Values estimated by a neural network for known or invented materials.

We ran ML-DFT (r2SCAN) on Al2ZrNb2 in P4/mbm and found that its bulk modulus (K) is 145 GPa.
We ran ML-r2SCAN+rVV10 on C16H18RuO10 in P-1 and found that its bulk modulus (K) is 13 GPa.